Surrogate-model predictions

[ML-HSE] alpha-Al2O3 (R-3c), Be on Al's site next to interstitial O (remark: shallow levels aren't counted): (2+/+) double donor level above the valence band = 0.5 eV
[ML-r²SCAN] orthorhombic YF3, S_i migration, q = -2: migration barrier = 1.19 eV
[estimated HSE] zinc-blende ZnSe (F-43m), F on Se's site next to P on Se's site: binding energy E_b ((F_Se-P_Se)^{0} formed from F_Se^{+} + P_Se^{-}, isolated defects minus complex) = 0.57 eV
[estimated HSE] monoclinic ZrO2, Al atom occupying a Zr lattice site adjacent to a P atom occupying a Zr lattice site (Al_Zr–P_Zr) (remark: shallow levels aren't counted): (2+/+) double donor level above the valence band = 0.59 eV